the interface of InGaAs (62.5% In) with Si₀.₂₈₁₂₅Ge₀.₆₂₅Sn₀.₀₉₃₇₅ on a (110) Ge substrate was studied in ML-HSE06 with spin–orbit coupling (remark: this method failed a lab check), where its valence band discontinuity ΔE_v (positive if higher in In₀.₆₂₅Ga₀.₃₇₅As) equals -0.22 eV.
Within ML-HSE06 with spin–orbit coupling, the interface of AlGaAs (18.75% Al) with In₀.₈₁₂₅Ga₀.₁₈₇₅As₀.₈₁₂₅P₀.₁₈₇₅ on a (001) GaAs substrate (remark: this method failed a lab check) is found to have a valence band discontinuity ΔE_v (positive if higher in Al₀.₁₈₇₅Ga₀.₈₁₂₅As) of -0.29 eV.